Estimates, from a fitted model

Columns: ML-estimated bulk modulus K [gigapascals]; ML-estimated Debye temperature Θ_D [kelvin]; ML-estimated thermal conductivity k [W/mK]
AlHS2 is 28 350 6.8
Sc0.4Sn0.6Cl3.5 is 12 170 1.2
In2CuSe4 is 38 200 2.5
ScInO3 is 180 510 14
AsCl5 is 7.6 150 1.3
Cu4Ir2O [Fd-3m] is 210 290 18
Ru2N is 310 410 22
Cu3C is 140 350 30
EuIn5Pd [P4/mmm] is 60 200 33
YCoIn is 80 290 6.0
Cu2Fe1.8Ge4Si0.2O13 is 90 440 4.5
Eu2P2O7 is 80 400 3.5
CrAs3Cu2O11 is 61 390 3.6
Re5Si4 is 270 380 10
Zn0.1Mg0.9Hg [Pm-3m] is 52 180 48
In0.06Ga0.94S is 34 250 6.0
Zn0.5Hg0.5O is 80 210 4.1
Sr2FeReO6 is 170 400 2.9
Be2SnO4 is 190 670 14
ZrRu0.3V1.7 is 150 290 10
Rb2Ce3Mn2Cr3Sb11 is 45 190 1.6
SrMgO2 [P4/mmm] is 110 550 6.1
Cu(BrO3)2 is 23 240 2.1
Na0.99Ti0.96Rh0.04O2 is 120 600 4.1
Mg4C is 57 480 29
Li2Ho3PtBr15 is 17 140 0.56
Mn2Sb2S7 is 34 240 1.7
LiNO2 is 26 360 2.5
Nd5V3NiSe6O28 is 71 350 1.4
Rb2SeBr6 [Fm-3m] is 16 140 0.57
HoAsSe4 is 40 200 1.3
MgH is 43 560 71